# ML estimates

| formula | space group | case | method | remark | result |
|---|---|---|---|---|---|
| Cu2HfZn | Fm-3m | - | ML-GGA-PBEsol | - | ρ(300 K) 16.9 μΩ cm |
| K2Zn2(SO4)3 | P213 | K and Zn on each other's sites, charge: 0 | ML-r²SCAN | - | formation energy of a close antisite pair 2.84 eV |
| non-crystalline Zr0.51W0.29Ge0.2O2.29 | - | - | ML-r2SCAN with HSE06's shift | a learned potential made the glass; this method failed a lab check | estimated Tauc gap energy ET 4.32 eV |
| CO6Si2 | I4/m | (231) surface | ML-r2SCAN+rVV10 | - | E_vac − E_VBM 7.82 eV |
| amorphous Si34Se31S35 | - | - | ML-r2SCAN+rVV10 | a learned potential made the glass | mass density ρm 2.53 g/cm3 |
| CuO15P2Pb2Sr7 | P21/c | - | ML-r²SCAN | - | electron effective mass 7.9 m0 |
| Ti2CSb | P63/mmc | (10-12) surface | an ML model of the study of adsorption in HSE06 (starting from r2SCAN's structures) | - | adsorption energy E_ads of CO calculated with the HSE06 hybrid functional -1.81 eV |
| InO4V2 | I41/a | (100) surface, from the bulk band edges | ML-HSE | - | E_vac − E_VBM 4.71 eV |
| non-crystalline Te0.35La0.33Ti0.19Bi0.13O1.77 | - | - | ML-r²SCAN | a learned potential made the glass | static relative permittivity εr 20.5 |
| a-Lu0.6Y0.4O1.5/GaAs interface | - | - | ML-r2SCAN with hybrid band edges | a learned potential made the glass; this method failed a lab check | ΔEc (Lu0.6Y0.4O1.5 minus GaAs) 1.84 eV |
| non-crystalline Si0.43Al0.4B0.17O1.72 | - | - | ML-r2SCAN+rVV10 | a learned potential made the glass | modulus of elasticity 75 GPa |
| ZnHfN2 | R-3m | - | ML-r²SCAN | without LO-TO splitting | highest-frequency Γ mode without LO–TO splitting 665 cm⁻¹ |